Estimates for ideal, clean interfaces

We ran ML-predicted r2SCAN+rVV10 on R3m Sb2TeSe2(0001) on R-3m RbYS2(0001) and found that its work per unit area to separate the interface into two free surfaces is 0.3 J/m2. We ran ML-predicted r2SCAN+rVV10 on V₃B₄ (001) deposited on Ti₂N (110) and found that its work per unit area to separate the interface into two free surfaces is 5.2 J/m2. When NiAl (111) deposited on YGe₃ (001) is calculated with ML-predicted r2SCAN+rVV10, the work per unit area to separate the interface into two free surfaces is 3.1 J/m2. We ran ML-predicted r2SCAN+rVV10 on ThTe (110) deposited on AlAs (110) (remark: this method failed a lab check: work of separation) and found that its work per unit area to separate the interface into two free surfaces is 1.4 J/m2. When WN (101̄0) deposited on Dy (0001) is calculated with ML-predicted r2SCAN+rVV10, the work per unit area to separate the interface into two free surfaces is 3.5 J/m2. We ran ML-predicted r2SCAN+rVV10 on ScPt₃ (100) deposited on Cu₂ZnSnS₄ (001) (remark: this method failed a lab check: work of separation) and found that its work per unit area to separate the interface into two free surfaces is 2.2 J/m2. We ran ML-predicted r2SCAN+rVV10 on Na (100) deposited on TcP₃ (100) (remark: this method failed a lab check: work of separation) and found that its work per unit area to separate the interface into two free surfaces is 1.1 J/m2. When I4/mmm Y2BiO2(103) on R-3m KPrO2(10-14) is calculated with ML-predicted r2SCAN+rVV10 (remark: this method failed a lab check: work of separation), the work per unit area to separate the interface into two free surfaces is 0.7 J/m2. When Fm-3m Cu(110) on Pnma SrCaSn(100) is calculated with ML-predicted r2SCAN+rVV10 (remark: this method failed a lab check: work of separation), the work per unit area to separate the interface into two free surfaces is 1.7 J/m2. We ran ML-predicted r2SCAN+rVV10 on P6/mmm BaAg5(10-10) on Pnma Pt2Ge3(100) and found that its work per unit area to separate the interface into two free surfaces is 1.9 J/m2. We ran ML-predicted r2SCAN+rVV10 on SrPd₂ (111) deposited on GaAsO₄ (011̄2) (remark: this method failed a lab check: work of separation) and found that its work per unit area to separate the interface into two free surfaces is 1.8 J/m2. We ran ML-predicted r2SCAN+rVV10 on Fe (110) deposited on ZrSiSe (001) and found that its work per unit area to separate the interface into two free surfaces is 1.6 J/m2.